Estimates for ideal, clean interfaces

Formula & Method & Remark & Work of separation [J/m²] \\
\hline
Zr2Si(101) on a SrMg2As2(10-11) substrate & ML-predicted r2SCAN+rVV10 & this method failed a lab check: work of separation & 1.54 \\
C2/m TiO(20-1) on Im-3m Nb(100) & ML-predicted r2SCAN+rVV10 & - & 2.92 \\
ThTe(110) on a CaZnF4(101) substrate & ML-predicted r2SCAN+rVV10 & this method failed a lab check: work of separation & 1.66 \\
SrRuO3(100) on a Nb2GaC(0001) substrate & ML-predicted r2SCAN+rVV10 & - & 3.71 \\
Sb(0001)/CaMoO4(001) & ML-predicted r2SCAN+rVV10 & this method failed a lab check: a work of adhesion's change between two substrates & 0.26 \\
ZrRu(111) on a rhombohedral MoS2(0001) substrate & ML-predicted r2SCAN+rVV10 & this method failed a lab check: work of separation & 1.81 \\
P63/mmc Sr(0001) on Fd-3m LaNi2(100) & ML-predicted r2SCAN+rVV10 & - & 1.55 \\
Pm-3n V3Si(110) on Cmcm YSi(111) & ML-predicted r2SCAN+rVV10 & - & 3.17 \\
SrPd2(111) on a GaS(0001) substrate & ML-predicted r2SCAN+rVV10 & this method failed a lab check: work of separation & 0.98 \\
Fm-3m DyH2(110) on R-3m SrZrN2(10-14) & ML-predicted r2SCAN+rVV10 & this method failed a lab check: work of separation & 1.11 \\
Pd5B2(201) on a Pd2B(010) substrate & ML-predicted r2SCAN+rVV10 & - & 3.27 \\
Pm-3m YAg(110) on P3121 AlAsO4(01-12) & ML-predicted r2SCAN+rVV10 & this method failed a lab check: work of separation & 2.72 \\
Al3Sc(111) on In2O3(11−20) (corundum structure) & ML-predicted r2SCAN+rVV10 & this method failed a lab check: a work of adhesion's change between two substrates & 2.31 \\
CuAlS2(101) on a CaPtF6(01-12) substrate & ML-predicted r2SCAN+rVV10 & - & 0.89 \\
LuRh2(100) on a NbGa3(001) substrate & ML-predicted r2SCAN+rVV10 & - & 3.94 \\
CrB4(101) on an Ac(100) substrate & ML-predicted r2SCAN+rVV10 & - & 2.95 \\
Pm(0001) on a HfSiO4(101) substrate & ML-predicted r2SCAN+rVV10 & this method failed a lab check: work of separation & 1.69 \\
CuMnAs(100) on a ScS(100) substrate & ML-predicted r2SCAN+rVV10 & - & 1.27 \\
Pm-3m Sr3SnO(110) on P-62m TaN(10-11) & ML-predicted r2SCAN+rVV10 & - & 1.18 \\
Pd7Se2(001) on a ScB12(110) substrate & ML-predicted r2SCAN+rVV10 & - & 3.13 \\
Ca(110) on a ZrTe(10-10) substrate & ML-predicted r2SCAN+rVV10 & - & 1.3 \\
P63/mmc Er(10-10) on Fd-3m SrPd2(100) & ML-predicted r2SCAN+rVV10 & - & 2.95 \\
GaAs(110) on a cubic CsPbBr3(100) substrate & ML-predicted r2SCAN+rVV10 & - & 0.51 \\
RbTmO2(0001) on a Pb3O4(110) substrate & ML-predicted r2SCAN+rVV10 & - & 0.65 \\